These calculated values have been blurred a little, so none is exact.

System: platinum interstitial migration in zinc-blende boron nitride (net charge 0); functional: approximate HSE; migration barrier (in all three dimensions): 4.11 eV.
If approximate r²SCAN is used for Mo migration by the interstitial mechanism in ZrSiO4 (I41/amd, zircon-type, charge +6), the resulting migration barrier (along [0 0 1]) is 1.2 eV.
System: chromium interstitial migration in bulk 2H-tungsten disulphide (singly positive, unpaired electrons: 5); functional: approximate r²SCAN; migration barrier (within the (0 0 1) plane): about 1.05 eV.
For zirconium interstitial migration in bixbyite indium sesquioxide (net charge +4) (remark: In r2SCAN a form with the displaced host atom further from the guest, or the host further rearranged, lies up to 0.8 eV below the lowest compact form; The lowest form's or the saddle's largest moves, in the smaller cell and then in HSE06, add up to over 0.8 Å, so HSE06's value is less sure), the migration barrier (in all three dimensions) expected from approximate HSE is 1.3 eV.
Approximate r²SCAN puts the migration barrier (within the (1 0 0) plane) for diffusion of hafnium-site strontium via hafnium vacancies in monoclinic hafnium dioxide (net charge -6) (remark: The guest and the vacancy have formal charges of one sign, so they may repel, and be kept together only by the definition) at 3.51 eV.
The migration barrier (in all three dimensions) for lanthanum interstitial migration in tetragonal strontium titanium oxide (triply positive) (remark: In r2SCAN a form with the displaced host atom further from the guest, or the host further rearranged, lies up to 0.8 eV below the lowest compact form), according to approximate r²SCAN, is 1.75 eV.
The short answer is that the approximate r²SCAN migration barrier (in all three dimensions) for diffusion of tungsten-site tantalum via tungsten vacancies in bcc wolfram is about 1.65 eV.
What does approximate HSE give for the migration barrier (in all three dimensions) of manganese interstitial migration in zinc-blende gallium(III) antimonide (singly positive, unpaired electrons: 4)? 0.5 eV.
